To the reader: each result here is what a machine-learned model estimates the named functional would give, not a calculation or measurement. Some random noise has been added.

Modelling a vacancy–Y defect pair (VO–YZn) in wurtzite OZn (P6₃mc, No. 186) with ML-estimated HSE06, one finds that the E_b (neutral defects, > 0 is attractive) is -0.1 eV.
ML-estimated HSE06 puts the binding energy (positive if they attract) (between neutral defects) for a nearest-neighbor Ni_Ge–Na_Si pair in zinc-blende Si0.5Ge0.5 (ordered mixed crystal) at 1.3 eV.
Property: pair stabilization energy (energy saved by combining two neutral defects into a neutral complex); system: monolayer WSe$_{2}$ with the Se vacancy sitting right next to a single chlorine atom replacing Se; ML-estimated HSE06 value: 0.9 eV.
Method: ML-estimated r²SCAN+rVV10; property: work of separation; structure: an overlayer of Nb(110) on Ti-terminated Ti$_{5}$Si$_{3}$(0001) with 4.9e14 atoms/cm² of titanium at the buried interface (remark: this method has passed no lab check, and failed one on pairs that react); value: 3.53 J/m2.
For the binding energy (positive if they attract) (between neutral defects) for the ($\mathrm{V_{Ga}}$–$\mathrm{Li_{i}}$) defect complex in CuAu-I ordered In$_{0.5}$Ga$_{0.5}$As (#115, compositionally ordered alloy), the ML-estimated HSE06 value is about 2.2 eV.
The complex binding energy (> 0 is attractive) for neutral pair from neutral constituents for Al on Hf's site next to interstitial Zn in HfSiO4 (I41/amd), according to ML-estimated HSE06, is about 6.9 eV.
We report the ML-estimated r²SCAN+rVV10 impurity-modified work of separation for Al(111) on HfSi$_{2}$(101) with 6.7 fluorine atoms per square nanometre trapped beneath the film (remark: this method has passed no lab check, and failed one on pairs that react) as 1.1 J/m2.
Property: association energy (> 0 is attractive) for neutral pair from neutral constituents; system: Ga on Si's site next to interstitial Ag in zinc-blende SiGe (F-43m, an ordered alloy); ML-estimated HSE06 value: 1.3 eV.
When a single gallium atom replacing Si placed at the YGe-on-Si(110) interface (remark: an idealized interface) is treated with ML-estimated r2SCAN, the segregation energy is -0.8 eV.
The ML-estimated HSE06 data give the association energy for neutral defects (positive = bound) for S on N's site next to interstitial Mn in wurtzite GaN (P63mc) as 0.7 eV.
For the antimony-on-Si substitution at the plane of contact between Mo (bcc) and Si(001) (remark: an idealized interface), the segregation energy expected from ML-estimated r2SCAN is -0.5 eV.
For nickel at an interstitial site held at a single Si2V defect in diamond-cubic Ge (Fd-3m), the ML-estimated HSE06 sequential binding energy (energy with which the preformed neutral cluster holds one further neutral interstitial) is 3.77 eV.
